Surrogate-model predictions

crystal  method  remark  result
TaSi2(0001)/cubic CdS(111)A interface  ML-estimated r2SCAN+rVV10  this method failed a lab check: work of separation  work per unit area to separate the interface into two free surfaces 1.24 J/m^2
C2/m Ta2Te3(20-1) on I4/m Ti5Se4(110)  ML-estimated r2SCAN+rVV10  -  work per unit area to separate the interface into two free surfaces 0.61 J/m^2
HfIr3(111)/TbMg(111) interface  ML-estimated r2SCAN+rVV10  -  work per unit area to separate the interface into two free surfaces 3.64 J/m^2
I4/mcm KN3(100) on R-3m NaHoS2(0001)  ML-estimated r2SCAN+rVV10  -  work per unit area to separate the interface into two free surfaces 0.3 J/m^2
Mo-terminated MoB2(0001)–Au(001) interface  ML-estimated r2SCAN+rVV10  this method has passed no lab check, and failed one on pairs that react  reversible work per unit area to separate the interface into two free surfaces 3.85 J/m^2
Ir3Si(001)/CdP2(100) interface  ML-estimated r2SCAN+rVV10  this method failed a lab check: work of separation  work per unit area to separate the interface into two free surfaces 2.65 J/m^2
TmAu(110)/V3B2(110) interface  ML-estimated r2SCAN+rVV10  -  work per unit area to separate the interface into two free surfaces 3.3 J/m^2
Ru(0001) on KTaO3(110) (cubic perovskite structure)  ML-estimated r2SCAN+rVV10  this method failed a lab check: a work of adhesion's change between two substrates  reversible work per unit area to separate the interface into two free surfaces 1.12 J/m^2